At the ML-DFT (r2SCAN) level, the (100) facet of Bi1 Nd1 O6 Sr2 [P2_1/c] shows a filled surface states above valence top of 0.56 eV. According to ML-DFT (r2SCAN), C4 Pu1 Ti2 Zr1 [P2/m] has an estimated band gap with spin-orbit coupling of 0.00 eV. According to ML-r2SCAN+rVV10, AuRhTe4 [C2/m] has a resistivity times mean free path along worst axis of 43.9 ×10⁻¹⁶ Ω m². At the ML-r2SCAN+rVV10 level, α-Al(111) covered by monoclinic SrBi2O4(100) shows a shortest distance across of 1.89 Å.